Machine-learning estimates, not calculations

crystal	functional	remark	separation work [J/m2]
HfB2(0001)/NaF(100) interface	estimated r²SCAN+rVV10	this method failed a lab check: work of separation	0.66
Ni2B(110)/BaSe3(100) interface	estimated r²SCAN+rVV10	this method failed a lab check: work of separation	2.66
TiAl(101)/NaInSe2(11-20) interface	estimated r²SCAN+rVV10	this method failed a lab check: work of separation	1.8
Ni3N(11-21)/TiGe2(111) interface	estimated r²SCAN+rVV10	-	3.09